Machine-learning estimates, not calculations

Compound, Functional, Remark, Result
Fm-3m Cu(111) on P-4m2 InGaP2(100) [zincblende (110)], ML-r2SCAN+rVV10, this method failed a lab check: work of separation, separation work 1.75 J m⁻²
bcc Ta(110) deposited on cubic LaSn3(111), ML-r2SCAN+rVV10, -, separation work 2.81 J m⁻²
cubic Ta3Al2C(100) deposited on α-Ti2Se(100), ML-r2SCAN+rVV10, -, separation work 3.48 J m⁻²
Os(0001) coating on β-gallia-type Ga2O3(010), ML-r2SCAN+rVV10, this method failed a lab check: a work of adhesion's change between two substrates, ideal work of separation (W_sep) 2.17 J m⁻²